Estimated by a model fitted to DFT

4H-silicon carbide, Si-vacancy pair (SiC–VC)
functional: ML-predicted HSE06
binding energy Eb (isolated defects minus complex) for Si(C)^{×} + V(C)^{•} → (Si(C)-V(C))^{•}: 0.98 eV

monoclinic HfO2 (P21/c), Fe on Hf's site next to Ti on Hf's site
functional: ML-HSE06
binding energy Eb (isolated defects minus complex) for Fe(Hf)′′ + Ti(Hf)′ → (Fe(Hf)-Ti(Hf))′′′: -0.31 eV